Estimates for ideal, clean interfaces

Formula  Functional  Remark  Work of separation [J/m²]
I4/m Ti4O5(101) on Pm-3m HfRu(100)  ML-r²SCAN+rVV10  -  4.45
CuZn(110)–V2C(110) interface  ML-r²SCAN+rVV10  this method has passed no lab check, and failed one on pairs that react  3.28
Ni(001)–B-terminated NbB2(0001) interface  ML-r²SCAN+rVV10  this method has passed no lab check, and failed one on pairs that react  4.96
tetragonal Zr5Te4(100) covered by hexagonal MoN(10-11)  ML-r²SCAN+rVV10  -  1.35
cubic CdTe(110) covered by cubic Yb(110)  ML-r²SCAN+rVV10  this method failed a lab check: work of separation  1.61
tetragonal AgTcO4(001) covered by β-In2S3(001)  ML-r²SCAN+rVV10  -  0.57
tetragonal ZrO2(001) covered by cubic Mo3Ga(100)  ML-r²SCAN+rVV10  this method failed a lab check: work of separation  1.92
tetragonal Si3Ge(112) [diamond structure (110)] covered by tetragonal MgF2(100)  ML-r²SCAN+rVV10  -  0.6
antiperovskite Ti3InN(110) covered by tetragonal V3B2(201)  ML-r²SCAN+rVV10  -  4.72
fcc Pt(111) covered by orthorhombic HfSi(001)  ML-r²SCAN+rVV10  -  4.88
hexagonal LaGa2(10-11) covered by B2 TiTc(100)  ML-r²SCAN+rVV10  -  3.32
rhombohedral Ti5Al2C3(0001) covered by cubic Ir(100)  ML-r²SCAN+rVV10  -  6.84
tetragonal PrOI(001) covered by trigonal Ti2O(10-10)  ML-r²SCAN+rVV10  this method failed a lab check: work of separation  0.81
fluorite CaF2(110) covered by rhombohedral B6As(01-12)  ML-r²SCAN+rVV10  -  1.16
fcc Pd(100) covered by δ-Ni2Si(001)  ML-r²SCAN+rVV10  -  4.3
hexagonal MgB2(0001) covered by orthorhombic Ir2Si(010)  ML-r²SCAN+rVV10  -  4.39
antifluorite Mg2Si(110) covered by monoclinic Cu2SiS3(010)  ML-r²SCAN+rVV10  -  0.95
γ′-Cu3Al(021) covered by cubic VN(100)  ML-r²SCAN+rVV10  -  1.66
α-CdP2(010) covered by orthorhombic NiSi(001)  ML-r²SCAN+rVV10  this method failed a lab check: work of separation  1.43
Sr(111)–ZrSi(210) interface  ML-r²SCAN+rVV10  this method has passed no lab check, and failed one on pairs that react  1.57
cubic CaSe(100) covered by hexagonal Ti(10-11)  ML-r²SCAN+rVV10  this method failed a lab check: work of separation  1.23
F-43m BP(111)B on R-3 CaSnO3(0001)  ML-r²SCAN+rVV10  -  0.88
tetragonal CuBSe2(101) covered by α-B6O(01-12)  ML-r²SCAN+rVV10  -  1.78
Cu3Au(111) on TiC(110) (rock salt structure)  ML-r²SCAN+rVV10  this method has passed no lab check, and failed one on pairs that react  3.63
orthorhombic Nb2B3(010) covered by cubic YSe(100)  ML-r²SCAN+rVV10  -  1.85
hexagonal PbI2(0001) covered by cubic LaS(100)  ML-r²SCAN+rVV10  this method failed a lab check: work of separation  0.51
hexagonal ZnO(11-20) covered by tetragonal Ti2N(110)  ML-r²SCAN+rVV10  this method failed a lab check: work of separation  3.5
rhombohedral CuGaO2(01-12) covered by c-BN(110)  ML-r²SCAN+rVV10  -  0.64
orthorhombic Y3Ge4(001) covered by A15 Nb3Au(110)  ML-r²SCAN+rVV10  -  3.07
Fd-3m SrPd2(100) on Pm-3m ZrRh3(100)  ML-r²SCAN+rVV10  -  3.2
cubic ZrN(100) covered by rock-salt InTe(111)  ML-r²SCAN+rVV10  -  1.25
rhombohedral CaMgC2O6(10-14) covered by cubic LaPb3(100)  ML-r²SCAN+rVV10  this method failed a lab check: work of separation  0.7